ML-r²SCAN predicts that the (150) surface of Al2Zn3Ag6IrAu6 in Cmmm has a surface energy γ of 1.0 J/m^2.
ML-r²SCAN+U+rVV10 predicts that YMgO2 (10-12) in P63/mmc has a surface energy γ of 1.2 J/m^2.
ML-r²SCAN+rVV10 gives the (0 0 1) surface of ZnSe (zinc selenide) in P1 a surface energy γ of 0.5 J/m^2.
ML-r²SCAN+rVV10 gives MgTeO4 (1 1 0) in C2/m a surface energy γ of 0.8 J/m^2.
ML-r²SCAN predicts that the (1 0 0) surface of PdS (palladium sulfide) in P42/m has a surface energy γ of 0.9 J/m^2.
ML-r²SCAN+U gives Mg2Pt3O8 (0 1 1) in P-1 a surface energy γ of 1.3 J/m^2.
ML-r²SCAN predicts that the (310) surface of Cr5O2 in C2/c has a surface energy γ of 1.4 J/m^2.
ML-GGA-PBEsol predicts that TiW7O12 (0 2 1) in Cm has a surface energy γ of 1.5 J/m^2.